Approximate values from a learned model for materials that may not exist (not first-principles results)

| Crystal | Theory | Remark | Effective gate work function φm,eff [eV] |
|---|---|---|---|
| crystalline Bi3RuC4/amorphous ZrO2 interface, interfacial oxygen 7 nm⁻² | ML-r²SCAN | a learned potential made the glass; this method failed a lab check | 4.46 |
| crystalline Nb3Al on amorphous HfO2 | ML-r²SCAN | a learned potential made the glass; this method failed a lab check | 3.76 |
| crystalline Cr3W/amorphous HfO2 interface | ML-r²SCAN | a learned potential made the glass; this method failed a lab check | 3.98 |
| Rh3Ir/amorphous SiO2 interface | ML-r²SCAN | a learned potential made the glass; this method failed a lab check | 4.66 |
| Ru3Bi on amorphous ZrO2 with 2 O/nm² between them | ML-r²SCAN | a learned potential made the glass; this method failed a lab check | 4.63 |
| CoHf on amorphous HfSiO4 | ML-r²SCAN | a learned potential made the glass; this method failed a lab check | 3.98 |
| Zr3Sc/amorphous SiO2 interface | ML-r²SCAN | a learned potential made the glass; this method failed a lab check | 3.52 |
| crystalline NbWC2/amorphous Al2O3 interface | ML-r²SCAN | a learned potential made the glass; this method failed a lab check | 4.07 |
| crystalline Zr3HfN4/amorphous Al2O3 interface, interfacial oxygen 7 nm⁻² | ML-r²SCAN | a learned potential made the glass; this method failed a lab check | 4.79 |
| crystalline Ta3CaC4/amorphous Al2O3 interface, interfacial oxygen 4.5 nm⁻² | ML-r²SCAN | a learned potential made the glass; this method failed a lab check | 3.72 |
| Pt3Cr/amorphous HfO2 interface, interfacial oxygen 4.5 nm⁻² | ML-r²SCAN | a learned potential made the glass; this method failed a lab check | 5.50 |
| crystalline V3Zr/amorphous Al2O3 interface | ML-r²SCAN | a learned potential made the glass; this method failed a lab check | 3.57 |